Estimates, from a fitted model

Each compound, then its ML-estimated highest phonon frequency [cm⁻¹]
Ru2DyGe2 = 295
SrGaGeH = 1143
CaIr0.35Rh0.65O3 = 679
MoNaRbO4 = 908
Al2Sn2Te5 = 316
CrIO = 593
Ag2TeO4 (silver tellurate) = 731
Hf2YF11 (space group Ibam) = 646
Pb2KBr5 = 152
MnBaH9 = 2015
Se2H2O3 = 2186
AsGd2O4 (space group I4/mmm) = 735
RbInN4H8 (space group P4/n) = 3318
Cs2Zn0.5Cr0.5O4 = 942
HTiS1.5Te0.5 = 1445
Bi2PtPr = 140
Nd0.28Lu0.72H1.96N0.02 (space group Fm-3m) = 1252
Rb2CuMnC6N6 = 1995
Pb3Se4O11 = 787
AgHg2SnS5 = 357
Sc3SiC = 550
Si12FeAu2 = 460
Fe0.11Ga0.89N = 724
RhLiC2 = 1523
Ag2Be2Ge2O7 = 927
CaSiMoO6 = 1028
Rb3ScH6 = 1352
Mo10Li6O33 = 1000
NaZn2Au = 206
Ag3SeS3Cl = 401
LiMnF3 = 524
SeF6 = 836